ML-r2SCAN predicts that largely disordered CoTi on amorphous HfO2 (remark: a learned potential made the glass; this method failed a lab check) has a metal gate effective work function of 3.77 eV.

ML-r2SCAN gives a Tl₃Pb/amorphous alumina gate stack (remark: a learned potential made the glass; this method failed a lab check) a metal gate effective work function of 3.82 eV.

ML-r2SCAN gives a Mg₃La/amorphous hafnium oxide gate stack (remark: a learned potential made the glass; this method failed a lab check) a metal gate effective work function of 3.25 eV.

ML-r2SCAN predicts that a crystalline Mo₃TaN₄/amorphous zirconia gate stack, with 7 O/nm² at the interface (remark: a learned potential made the glass; this method failed a lab check) has a metal gate effective work function of 5.10 eV.

ML-r2SCAN gives an AgAl/amorphous hafnium oxide gate stack (remark: a learned potential made the glass; this method failed a lab check) a metal gate effective work function of 3.52 eV.

ML-r2SCAN predicts that a crystalline Pb₃TiC₄/amorphous hafnium oxide gate stack, with 2 O/nm² at the interface (remark: a learned potential made the glass; this method failed a lab check) has a metal gate effective work function of 4.13 eV.

ML-r2SCAN predicts that a crystalline Ru₃YN₄/amorphous zirconia gate stack, with 7 O/nm² at the interface (remark: a learned potential made the glass; this method failed a lab check) has a metal gate effective work function of 4.84 eV.

ML-r2SCAN predicts that a trimolybdenum silicide/amorphous zirconia gate stack (remark: a learned potential made the glass; this method failed a lab check) has a metal gate effective work function of 4.07 eV.

ML-r2SCAN gives a largely disordered MgPt/amorphous alumina gate stack, with 7 O/nm² at the interface (remark: a learned potential made the glass; this method failed a lab check) a metal gate effective work function of 4.64 eV.

ML-r2SCAN gives a largely disordered RuSr/amorphous silica gate stack (remark: a learned potential made the glass; this method failed a lab check) a metal gate effective work function of 2.88 eV.

ML-r2SCAN gives Ir3Ba on amorphous Al2O3 with 2 O/nm² between them (remark: a learned potential made the glass; this method failed a lab check) a metal gate effective work function of 3.59 eV.

ML-r2SCAN predicts that Os3Hf on amorphous HfO2 with 7 O/nm² between them (remark: a learned potential made the glass; this method failed a lab check) has a metal gate effective work function of 4.50 eV.

ML-r2SCAN gives a Pt₃Tc/amorphous hafnium oxide gate stack (remark: a learned potential made the glass; this method failed a lab check) a metal gate effective work function of 4.83 eV.

ML-r2SCAN gives Ti3Ru on amorphous ZrO2 with 2 O/nm² between them (remark: a learned potential made the glass; this method failed a lab check) a metal gate effective work function of 3.68 eV.

ML-r2SCAN gives PtRu on amorphous HfSiO4 with 2 O/nm² between them (remark: a learned potential made the glass; this method failed a lab check) a metal gate effective work function of 5.45 eV.

ML-r2SCAN gives a largely disordered Zn₃Ir/amorphous zirconia gate stack, with 4.5 O/nm² at the interface (remark: a learned potential made the glass; this method failed a lab check) a metal gate effective work function of 4.59 eV.

ML-r2SCAN predicts that a Zr₃Lu/amorphous zirconia gate stack (remark: a learned potential made the glass; this method failed a lab check) has a metal gate effective work function of 3.65 eV.

ML-r2SCAN predicts that Be3Pt on amorphous Al2O3 (remark: a learned potential made the glass; this method failed a lab check) has a metal gate effective work function of 3.94 eV.

ML-r2SCAN gives a Mg₃Cr/amorphous hafnium oxide gate stack (remark: a learned potential made the glass; this method failed a lab check) a metal gate effective work function of 3.28 eV.

ML-r2SCAN gives crystalline RuTc on amorphous ZrO2 (remark: a learned potential made the glass; this method failed a lab check) a metal gate effective work function of 4.35 eV.

ML-r2SCAN predicts that a PtY/amorphous hafnium oxide gate stack, with 4.5 O/nm² at the interface (remark: a learned potential made the glass; this method failed a lab check) has a metal gate effective work function of 3.78 eV.

ML-r2SCAN predicts that a ReRh/amorphous hafnium silicate gate stack, with 4.5 O/nm² at the interface (remark: a learned potential made the glass; this method failed a lab check) has a metal gate effective work function of 5.33 eV.

ML-r2SCAN gives a Hf₃Mn/amorphous hafnium silicate gate stack (remark: a learned potential made the glass; this method failed a lab check) a metal gate effective work function of 3.91 eV.

ML-r2SCAN predicts that a Ru₃Nb/amorphous hafnium oxide gate stack (remark: a learned potential made the glass; this method failed a lab check) has a metal gate effective work function of 4.17 eV.

ML-r2SCAN predicts that a Lu₃Zn/amorphous alumina gate stack (remark: a learned potential made the glass; this method failed a lab check) has a metal gate effective work function of 3.42 eV.

ML-r2SCAN gives a largely disordered BaZr/amorphous zirconia gate stack (remark: a learned potential made the glass; this method failed a lab check) a metal gate effective work function of 3.51 eV.

ML-r2SCAN gives Ti3Cu on amorphous HfO2 (remark: a learned potential made the glass; this method failed a lab check) a metal gate effective work function of 3.59 eV.

ML-r2SCAN gives a Mo₃Ru/amorphous silica gate stack (remark: a learned potential made the glass; this method failed a lab check) a metal gate effective work function of 4.10 eV.

ML-r2SCAN gives a Mg₃Ti/amorphous hafnium oxide gate stack, with 4.5 O/nm² at the interface (remark: a learned potential made the glass; this method failed a lab check) a metal gate effective work function of 3.39 eV.

ML-r2SCAN gives a largely disordered AlZr/amorphous alumina gate stack (remark: a learned potential made the glass; this method failed a lab check) a metal gate effective work function of 3.63 eV.

ML-r2SCAN gives a largely disordered Ca₃W/amorphous hafnium oxide gate stack, with 4.5 O/nm² at the interface (remark: a learned potential made the glass; this method failed a lab check) a metal gate effective work function of 3.35 eV.

ML-r2SCAN predicts that a Hf₃Au/amorphous alumina gate stack (remark: a learned potential made the glass; this method failed a lab check) has a metal gate effective work function of 3.72 eV.